Machine-learning estimates, not calculations

formula & symmetry & system & method & result \\
\hline
α-Ge & - & substitutional indium dopant paired with a substitutional ruthenium dopant & ML-predicted HSE06 & binding energy E$_b$ (($\mathrm{In_{Ge}}$-$\mathrm{Ru_{Ge}}$)$^{0}$ from $\mathrm{In_{Ge}}^{1-}$ + $\mathrm{Ru_{Ge}}^{1+}$, energy cost of separating the pair) 0.66 eV \\
wurtzite GaN & - & nitrogen divacancy & surrogate HSE06 & binding energy E$_b$ (($\mathrm{V_{N}}$-$\mathrm{V_{N}}$)$^{4+}$ from $\mathrm{V_{N}}^{1+}$ + $\mathrm{V_{N}}^{3+}$, energy cost of separating the pair) -0.88 eV \\
h-BN & P63/mmc & Mn on B's site next to N on B's site & ML-HSE06 & binding energy E$_b$ (neutral defects, energy cost of separating the pair) 1.67 eV \\
CuAu-I ordered In$_{0.5}$Ga$_{0.5}$As & - & carbon-on-indium substitution paired with a molybdenum-on-indium substitution, ordered alloy & surrogate HSE06 & binding energy E$_b$ (($\mathrm{C_{In}}$-$\mathrm{Mo_{In}}$)$^{0}$ from $\mathrm{C_{In}}^{1+}$ + $\mathrm{Mo_{In}}^{0}$ + e⁻, energy cost of separating the pair) 0.13 eV \\
sapphire (Al$_2$O$_3$) & - & manganese interstitial defect paired with an oxygen interstitial & ML-predicted HSE06 & binding energy E$_b$ (($\mathrm{Mn_{i}}$-$\mathrm{O_{i}}$)$^{1+}$ from $\mathrm{Mn_{i}}^{1+}$ + $\mathrm{O_{i}}^{0}$, energy cost of separating the pair) 1.46 eV \\
InGaZnO4 & P2/m & W on In's site next to interstitial vanadium (V, which isn't a vacancy), an ordered alloy & surrogate HSE06 & binding energy E$_b$ (n-type limit, E$_F$ = E$_c$, energy cost of separating the pair) 0.9 eV \\
monoclinic ZrO$_2$ & P2$_1$/c & silver-on-zirconium substitution paired with a niobium-on-zirconium substitution & ML-predicted HSE06 & binding energy E$_b$ (($\mathrm{Ag_{Zr}}$-$\mathrm{Nb_{Zr}}$)$^{1+}$ from $\mathrm{Ag_{Zr}}^{0}$ + $\mathrm{Nb_{Zr}}^{1+}$, energy cost of separating the pair) 0.21 eV \\
quartz (SiO$_2$) & P3$_2$21 & sodium-on-silicon substitution paired with a lithium interstitial defect & surrogate HSE06 & binding energy E$_b$ (neutral defects, energy cost of separating the pair) 7.71 eV \\
SiC & P6$_3$mc & vacancy-mediated scandium diffusion on the silicon sublattice, 4H, q = 0 & estimated r2SCAN & migration barrier 5.09 eV \\
Si2N2O & Cmc21 & Y on Si's site next to a vacancy of N & ML-estimated HSE06 & binding energy E$_b$ (E$_F$ = E$_v$ + E$_g$/2, energy cost of separating the pair) 2.55 eV \\
zinc-blende SiGe & F-43m & Ag on Si's site next to P on Si's site, an ordered alloy & ML-estimated HSE06 & binding energy E$_b$ (neutral defects, energy cost of separating the pair) 1.12 eV \\
Y$_2$O$_3$ & Ia$\bar{3}$ & $\mathrm{Ti_{i}}$ diffusion, bixbyite, q = +1 & surrogate HSE06 & migration barrier 1.91 eV \\
zinc-blende InP & F$\bar{4}$3m & hafnium-on-indium substitution paired with a selenium-on-phosphorus substitution & surrogate HSE06 & binding energy E$_b$ (($\mathrm{Hf_{In}}$-$\mathrm{Se_{P}}$)$^{0}$ from $\mathrm{Hf_{In}}^{1+}$ + $\mathrm{Se_{P}}^{1+}$ + 2 e⁻, energy cost of separating the pair) -0.42 eV \\
zinc-blende GaSb & F$\bar{4}$3m & silicon-on-gallium substitution paired with a lithium interstitial defect & ML-predicted HSE06 & binding energy E$_b$ (($\mathrm{Si_{Ga}}$-$\mathrm{Li_{i}}$)$^{2+}$ from $\mathrm{Si_{Ga}}^{1+}$ + $\mathrm{Li_{i}}^{1+}$, energy cost of separating the pair) -0.28 eV \\
monoclinic HfO$_2$ & P2$_1$/c & lutetium-on-hafnium substitution paired with a carbon interstitial defect & ML-predicted HSE06 & binding energy E$_b$ (E$_F$ = E$_v$ + E$_g$/2, energy cost of separating the pair) 1.19 eV \\
2H-AlN & - & oxygen-on-nitrogen substitution paired with a cobalt interstitial defect & surrogate HSE06 & binding energy E$_b$ (($\mathrm{O_{N}}$-$\mathrm{Co_{i}}$)$^{3+}$ from $\mathrm{O_{N}}^{1+}$ + $\mathrm{Co_{i}}^{2+}$, energy cost of separating the pair) -1.48 eV \\